compound & symmetry & case & theory & remark & result \\
\hline
SrFeS2 & Pnma & - & ML-hybrid DFT (HSE06) & - & high-frequency dielectric constant ε_∞ 5.73 \\
amorphous As50Ge7S34Si9 & - & - & ML-r2SCAN+D3 & a learned potential made the glass & formation energy -0.12 eV atom⁻¹ \\
TlFeS2 & C2/m, #12 & 300 K & ML-DFT (r2SCAN) & - & isotopically pure lattice thermal conductivity 0.61 W m-1 K-1 \\
MgAg2Zn & Fm-3m & (100) surface & ML-r2SCAN+rVV10 & - & specific surface energy 1.36 J m-2 \\
K6Mg4Be6PtF30 & P-31m & - & ML-DFT (r2SCAN) & - & shear modulus 27.6 GPa \\
amorphous silicon tantalum aluminum oxide (Ta/(Si+Ta+Al) = 0.17, Al/(Si+Ta+Al) = 0.14) & - & - & ML-DFT (r2SCAN) & a learned potential made the glass & predicted bandgap energy with band tails included 3.87 eV \\
BeGa2SiN4 & I-42m, #121 & - & ML-DFT (r2SCAN) & - & bulk elastic modulus 216 GPa \\
Ba3Sb2 & C2/m, #12 & - & ML-DFT (r2SCAN) & - & ΔE_f -1.26 eV atom⁻¹ \\
BaPdSc2O6 & I4/mmm & - & ML-DFT (r2SCAN) & - & hole effective mass m_h* 2.44 m_0 \\
TiGe2SiO6 & R3m, #160 & - & ML-hybrid DFT (HSE06) & - & predicted band-gap energy 3.09 eV \\
Rh2PtAs & P-31m, #162 & - & ML-r2SCAN+rVV10 & - & ΔE_f -0.24 eV atom⁻¹ \\
C2/m Sc2Si2O7(110) on Cmcm Sr2Ta2O7(010) & - & - & ML-r2SCAN+rVV10 & this method failed a lab check & interfacial work of separation 1.05 J m-2 \\
YPtBi & P-62m & - & ML-PBEsol + SOC & - & bulk resistivity at room temperature 61 μΩ cm \\
In5AgSe6S2 & P21, #4 & 300 K & ML-r2SCAN+rVV10 & - & isotopically pure lattice thermal conductivity 1.12 W m-1 K-1 \\
a-SiSrON (32.5 at.% Si, 4 at.% Sr, 52.7 at.% O and 10.8 at.% N) & - & - & an ML model of a learned potential & - & volumetric mass density 2.65 g/cc \\
BaSnSb2S6 (101) & P21/m, #11 & from the bulk band edges & ML-hybrid DFT (HSE06) & - & ionisation energy 5.50 eV \\
cubic RuAl(100) on a tetragonal PbTiO3(100) substrate & - & - & ML-r2SCAN+rVV10 with HSE06 band edges & this method failed a lab check & E_c − E_F at the interface 0.80 eV \\
MnAl8Fe4Si7B2 & I4/mcm & - & ML-DFT (r2SCAN) & - & plasma energy ħω_p 1.69 eV \\
Na2Sc2TeS6 & C2/m, #12 & - & ML-DFT (r2SCAN) & - & electron effective mass 2.01 m_0 \\
BaSrAsI (11-20) & R3m, #160 & - & ML-r2SCAN+rVV10 & - & ionisation energy 3.57 eV \\
PtTe2 monolayer in contact with Zr(10-10) & - & - & ML-r2SCAN+rVV10 with HSE06 band edges & this method failed a lab check & E_c − E_F at the interface 1.27 eV \\
MgSc2Zr2N5 & I4/mmm, #139 & - & ML-DFT (r2SCAN) & - & shear modulus 173 GPa \\
Mn2VO5 (100) & C2/c, #15 & - & ML-DFT (r2SCAN) & - & ionisation energy 5.48 eV \\
Fr2TlScCl6 & Fm-3m, #225 & - & ML-r2SCAN+rVV10 & - & hole effective mass m_h* 0.90 m_0 \\
Cu3Zr & P63/mmc, #194 & - & ML-r2SCAN, quasi-harmonic to first order & - & α_V/3 at room temperature (r2SCAN) 13.1 ×10⁻⁶ K⁻¹ \\
BiOI monolayer in contact with Ag(100) & - & - & ML-r2SCAN+rVV10 with HSE06 band edges & this method failed a lab check & E_c − E_F at the interface -0.57 eV \\
Zn2PtRu3O12 & Cmmm & - & ML-DFT (r2SCAN) & - & ΔE_f -1.04 eV atom⁻¹ \\
Sc4Ta8CN8 (10-14) & R3m, #160 & - & ML-RPBE & - & DFT-RPBE CH3 adsorption energy -0.14 eV \\
BaZr0.25Ge0.75O3–K0.5Na0.5Ta0.25Nb0.75O3 heterointerface on Ba0.5Sr0.5Hf0.75Sn0.25O3(001) & - & - & an ML model of a dielectric-dependent hybrid + SOC & this method failed a lab check & conduction band lineup (K0.5Na0.5Ta0.25Nb0.75O3 measured from BaZr0.25Ge0.75O3) -0.42 eV \\
LaSiP & Cmcm, #63 & - & ML-r2SCAN+rVV10 & - & α_V/3 at room temperature 10.2 ×10⁻⁶ K⁻¹ \\
a-Ge–Si–As–Se (26 at.% Ge, 12 at.% Si, 29 at.% As and 33 at.% Se) & - & - & an ML model of a learned potential & - & volumetric mass density 4.28 g/cc \\
P-3m1 Ta2C(0001) on P-3m1 MgAl2C2(0001) & - & - & ML-r2SCAN+rVV10 & this method failed a lab check & interfacial work of separation 2.69 J m-2 \\